Machine-learning estimates, not calculations

compound, symmetry, case, functional, remark, result
CaF2, Fm-3m, Be on Ca's site next to a vacancy of Ca, ML-estimated HSE06, shallow levels aren't counted, double acceptor level (1−/2−) below E_c 7.17 eV
4H-SiC, "P63mc, hexagonal", gallium dopant on a silicon site adjacent to a vanadium dopant on a silicon site, ML-predicted HSE06, shallow levels aren't counted, double acceptor level (1−/2−) below E_c 0.58 eV
w-AlN, -, Fe_Al–Y_Al center, ML-HSE06, shallow levels aren't counted, donor level (1+/0) below E_c 5.05 eV
HfZrO4, "Pc, monoclinic", "Be_Zr–Be_i center, modeled as an ordered alloy", estimated HSE06, shallow levels aren't counted, triple donor level (3+/2+) below E_c 5.17 eV
alpha-Al2O3, "R-3c, rhombohedral", S_O–Va_Al center, estimated HSE06, shallow levels aren't counted, transition level (1−/3−) below E_c 4.69 eV
α-quartz SiO2, P3221, interstitial Li next to interstitial Si, ML-predicted HSE06, shallow levels aren't counted, transition level (3+/1+) below E_c 4.55 eV
C, "Fd-3m, cubic", O_C–Na_i center, ML-estimated HSE06, shallow levels aren't counted, acceptor level (0/1−) below E_c 1.92 eV
baddeleyite-type HfO2, -, Lu_Hf–Ni_i center, ML-HSE06, shallow levels aren't counted, donor level (1+/0) below E_c 3.19 eV
wurtzite GaN, P63mc, interstitial Cl next to interstitial Cr, ML-HSE06, shallow levels aren't counted, donor level (1+/0) below E_c 0.75 eV
rutile GeO2, "P42/mnm, tetragonal", Li_Ge–H_i center, surrogate HSE06, shallow levels aren't counted, double acceptor level (1−/2−) below E_c 2.31 eV
hexagonal BN, -, Fe_B–Va_B center, ML-HSE06, shallow levels aren't counted, acceptor level (0/1−) below E_c 3.35 eV
diamond cubic Si, -, P_Si–Fe_i center, ML-estimated HSE06, shallow levels aren't counted, double donor level (2+/1+) below E_c 0.86 eV